Surrogate-model predictions

monoclinic HfO2, complex of W on the Hf site and a Li interstitial
functional: ML-estimated HSE06
remark: shallow levels aren't counted
thermodynamic +1/0 level above the valence band: 4.51 eV